Machine-learning estimates for materials that may not exist (not simulated directly).

We ran ML-HSE on the monoclinic W2SnHfY2O12 (101) surface in #3 (from the bulk band edges) and found that its valence band maximum below the vacuum level is 6.06 eV.